{"formula": "amorphous Y37As37Ti26 oxynitride with 40% N", "xc": "ML-r²SCAN", "remark": "a learned potential made the glass", "estimated band gap Eg including band-tail states [eV]": 2.34}
{"formula": "P63/mcm Zr5Si3(10-10) on P42/mnm MoO2(100), fit 2", "xc": "ML-r2SCAN+rVV10", "remark": "this method failed a lab check", "ideal work of separation [J/m2]": 3.76}
{"formula": "Ti₃U₂ (107) surface", "sg": "I4/mmm, tetragonal", "xc": "ML-r2SCAN+rVV10", "workfunction [eV]": 3.86}
{"formula": "Na₈Ce₃Mn₃CdSe₁₂O₂", "sg": "P1̄, triclinic", "xc": "ML-r²SCAN", "optical dielectric constant calculated with r2SCAN": 6.48}
{"formula": "V₃Si₁₄S₈", "sg": "Immm, orthorhombic", "xc": "ML-r²SCAN", "ħω_p [eV]": 0.90}
{"formula": "Mg₃(BO₃)(CO₃)(OH)", "sg": "P1, triclinic", "xc": "ML-HSE06", "ΔHf [eV/atom]": -2.32}
{"formula": "a-Hf–Si–Ta–O (15.7 at.% Hf, 9 at.% Si, 7.4 at.% Ta and 67.9 at.% O)", "xc": "ML-r2SCAN+rVV10", "remark": "a learned potential made the glass", "Young's modulus of elasticity [GPa]": 101}
{"formula": "Zr3TiN4", "sg": "Cmmm", "xc": "ML-r²SCAN", "intrinsic resistivity at 300 K [uOhm cm]": 20.4}
{"formula": "YbScPt6", "sg": "Pmmm", "xc": "ML-r²SCAN", "compression modulus [GPa]": 197}
{"formula": "ZnAl₄P₄Te (112̄0) surface", "sg": "R3m, rhombohedral", "xc": "ML-r²SCAN", "E_surf [J/m2]": 0.79}
{"formula": "junction between In₀.₃₇₅Ga₀.₆₂₅As₀.₈₇₅Sb₀.₁₂₅ and GaSb, strained to InP (001)", "xc": "ML-HSE06+SOC", "remark": "this method failed a lab check", "band offset VBM(In₀.₃₇₅Ga₀.₆₂₅As₀.₈₇₅Sb₀.₁₂₅) − VBM(GaSb) [eV]": -0.66}
{"formula": "BaAl₃Fe₃₁Pd₅", "sg": "P3̄m1, trigonal", "xc": "ML-PBEsol+SOC", "intrinsic resistivity at 300 K [uOhm cm]": 26.9}
{"formula": "olivine-type Ca₂GeS₄", "case": "calcium self-interstitial", "xc": "ML-r2SCAN with HSE06 band edges", "remark": "further charges may be stable", "(+/0) level relative to the valence band maximum [eV]": 2.59}
{"formula": "Zr3Cu4Si2 on CdS(10-10)", "xc": "ML-r²SCAN", "specific interfacial energy [J/m2]": -0.35}
{"formula": "CaInI3", "sg": "Cmcm", "xc": "ML-r2SCAN+D4", "static k value": 18.1}
{"formula": "ZrW2 on AlAs(110)", "xc": "ML-r2SCAN with HSE06 band edges", "remark": "this method failed a lab check", "n-type SBH [eV]": 0.61}
{"formula": "P4/nmm PrSF(001)/Fd3̄m Si(100) stack", "xc": "ML-r2SCAN+rVV10 with HSE06 band edges", "remark": "4f levels left out", "band offset VBM(PrSF) − VBM(Si) [eV]": -1.87}
{"formula": "SrNb₃O₇N", "sg": "Cm, monoclinic", "xc": "ML-r²SCAN", "hole effective mass mp* [mₑ]": 3.7}
{"formula": "Cd2Sn2As3P", "sg": "C2", "case": "Ga on As's site", "xc": "ML-DD-RSH-CAM", "remark": "further charges may be stable", "acceptor ionization energy (0/-) [eV]": 0.42}
{"formula": "SrCeCo₂SbN₅", "sg": "Cc, monoclinic", "xc": "ML-r²SCAN", "optical dielectric constant calculated with r2SCAN": 10.4}
{"formula": "LaZr10Ni2Sb5Au3", "sg": "I-4", "xc": "ML-r²SCAN", "estimated bandgap energy [eV]": 0.00}
{"formula": "a-Ge–Sr–La–O (23 at.% Ge, 8.5 at.% Sr, 5.6 at.% La and 62.9 at.% O)", "xc": "ML-r²SCAN", "remark": "a learned potential made the glass", "ΔEf [eV/atom]": -2.59}
{"formula": "C₁₂H₁₂N₂Y₂S₂", "sg": "P1̄, triclinic", "xc": "ML-r2SCAN+rVV10", "me* [mₑ]": 3.8}
{"formula": "Mn3Ti on amorphous HfO2", "xc": "ML-r²SCAN", "remark": "a learned potential made the glass; this method failed a lab check", "metal gate effective work function [eV]": 3.77}
{"formula": "Si0.90625Sn0.09375/Si0.78125Ge0.21875 on Si0.75Ge0.25(001)", "xc": "ML-HSE06+SOC", "remark": "this method failed a lab check", "band offset VBM(Si₀.₉₀₆₂₅Sn₀.₀₉₃₇₅) − VBM(Si₀.₇₈₁₂₅Ge₀.₂₁₈₇₅) [eV]": 0.14}
{"formula": "LuCo2P2", "sg": "I4/mmm", "xc": "ML-r²SCAN", "ΔHf [eV/atom]": -1.01}
{"formula": "Ca₈Al₂Ge (010) surface", "sg": "Immm, orthorhombic", "xc": "ML-r²SCAN", "workfunction [eV]": 2.75}
{"formula": "In7GeHfO8", "sg": "P63mc", "xc": "ML-r²SCAN", "compression modulus [GPa]": 55}
{"formula": "Fe₄Pt₂Ga₃", "sg": "C2/m, monoclinic", "xc": "ML-r²SCAN", "compression modulus [GPa]": 166}
{"formula": "InCuSnIr", "sg": "R-3m", "xc": "ML-r²SCAN", "compression modulus [GPa]": 122}
{"formula": "a-ZrTaLaN (atomic ratio Zr:Ta:La:N = 24:6:5:65)", "xc": "ML-r²SCAN", "remark": "a learned potential made the glass", "energy of formation [eV/atom]": -1.62}
{"formula": "Ca3PBr3", "sg": "C2/m", "xc": "ML-r2SCAN+rVV10", "me* [mₑ]": 0.65}